Learned estimates of DFT results for possibly hypothetical materials

1. Y8LaH18 in Fm-3m, no. 225: ML-r2SCAN predicted band gap 0.00 eV